Approximate values: calculated results with some random noise added.

For interstitial hydrogen next to calcium replacing zirconium (H_i–Ca_Zr) in m-zirconia, we find the approximate PBE0 (1-/3-) defect level above the top of the valence band to be about 5.4 eV.
The predicted (3+/2+) defect level above the top of the valence band for La on Al's site next to Si on Al's site in alpha-Al2O3 (R-3c), using approximate r²SCAN, is -0.7 eV.
The approximate HSE (0/2-) defect level above the top of the valence band for calcium replacing zirconium (CaZr) in baddeleyite (zirconia) (remark: the host may rearrange around Ca_Zr(0)) is about 1.19 eV.
Property: (2+/1+) defect level above the top of the valence band; system: F on O's site next to Ga on Zr's site in monoclinic ZrO2 (P21/c) (remark: the host may rearrange around F_O–Ga_Zr(+2)); approximate HSE value: 0.65 eV.
When In on Hf's site next to interstitial Cu in monoclinic HfO2 (P21/c) is treated with approximate PBE0, the (2+/1+) defect level above the top of the valence band is 1.3 eV.
Within approximate r²SCAN, the (5+/4+) defect level above the top of the valence band for nitrogen replacing oxygen next to germanium replacing yttrium (NO–GeY) in cubic yttrium oxide (remark: Ge_Y–N_O(+5) may not be converged) comes to -0.3 eV.
The approximate r²SCAN value of the (2-/3-) defect level above the top of the valence band for a missing boron atom next to beryllium replacing boron (VB–BeB) in cubic boron arsenide (#216) is 1.18 eV.
System: Ca on Al's site next to Si on Al's site in alpha-Al2O3 (R-3c); functional: approximate r²SCAN; (1+/0) defect level above the top of the valence band: 0.49 eV.
The approximate PBE0 data give the (1+/0) defect level above the top of the valence band for interstitial fluorine next to fluorine replacing oxygen (F_i–F_O) in c-indium oxide as about 0.44 eV.
If approximate PBE0 is used for phosphorus replacing silicon next to lanthanum replacing hafnium (PSi–LaHf) in zircon-type hafnium silicate (remark: La_Hf–P_Si(-4) has rearranged away from the named sites; some electrons of La_Hf–P_Si(-4) may be the host's own; La_Hf–P_Si(-4) may not be converged), the resulting (2-/4-) defect level above the top of the valence band is 7.3 eV.
The (1+/0) defect level above the top of the valence band that approximate HSE assigns to a missing oxygen atom (VO) in monoclinic zirconia is about 4.5 eV.
Applied to sodium replacing zinc next to silver replacing zinc (NaZn–AgZn) in wurtzite zinc oxide, approximate HSE gives the (1-/2-) defect level above the top of the valence band as 1.21 eV.
Note on zinc replacing copper next to chlorine replacing oxygen (ZnCu–ClO) in Cu2O (cuprous oxide) (#224) (remark: the host may rearrange around Cl_O–Zn_Cu(-1)): (0/1-) defect level above the top of the valence band with approximate HSE is 1.00 eV.
